Read every value below as a machine-learned estimate of what the stated method would give, not as a calculation or measurement. Some random noise has been added.

If ML-predicted r2SCAN+rVV10 is used for the CuZn(110)/dinickel boride (101) (CuAl2 structure) boundary decorated with boron at a coverage of 0.25 ML (remark: this method has passed no lab check, and failed one on pairs that react), the resulting relaxed separation energy per unit area is 3.3 J/m^2.
Applied to hafnium at an interstitial site held at a cluster of three Bi substituted next to a vacancy in diamond-cubic Ge, ML-predicted HSE06 gives the capture energy (drop in energy on adding one neutral interstitial to the neutral cluster) as 1.7 eV.
Result for titanium disilicide (001) (C49 structure) covered first with titanium at 11.6 atoms per nm² and then with titanium nitride (001) (remark: not checked against measurements), ML-predicted r2SCAN level, work of adhesion (energy per area to part the interface into relaxed surfaces, leaving the impurity where the energy is lower): 3.2 J/m^2.
Question: For an interface between Ta<sub>2</sub>AlC and silicon(001) containing germanium on a host lattice site (remark: an idealized interface), what is the interfacial dopant segregation energy in ML-predicted r2SCAN? Answer: about -0.04 eV.
With the ML-predicted r2SCAN functional, the segregation energy (dopant energy at the best interface site minus that inside the semiconductor) for an extra tungsten atom between lattice sites in the interfacial region of yttrium monotelluride (relaxed from COD 9008769)/silicon(111) (remark: an idealized interface) works out to -1.04 eV.
The trap binding energy (last interstitial only, all species neutral, positive if trapped) for one silver atom in an interstitial position held at the As4V cluster in germanium, according to ML-predicted HSE06, is about 2.8 eV.
In this work, the full dissociation energy (cost of separating the cluster into a vacancy and individual dopants, all neutral) for the vacancy-centred C2P2V cluster in diamond-cubic germanium at the ML-predicted HSE06 level is 3.2 eV.
ML-predicted HSE06 puts the E_bind for neutral defects (positive if bound) for Br on As's site next to Ge on Ga's site in CuAu-I ordered InGaAs2 (P-4m2, an ordered alloy) at 0.08 eV.
